Predictions of a model fitted to DFT for real and hypothetical materials

I41/a ZrGeO4(103) on P63/mmc MoSe2(0001) by ML-r2SCAN+rVV10 with HSE06 band edges => valence band lineup (film measured from the substrate) -2.90 eV
monolayer PbI2 supported on Mg (10-10) by ML-r2SCAN+rVV10 with HSE06 band edges (remark: this method failed a lab check) => n-type SBH -0.40 eV
ScTiCoSi2Rh (Cmcm) by ML-DFT (LDA) => shear modulus 92 GPa
film of hexagonal AlN (0001)B on orthorhombic Ca2SiO4 (110) by ML-r2SCAN+rVV10 (remark: this method failed a lab check) => interfacial work of separation 2.12 J m-2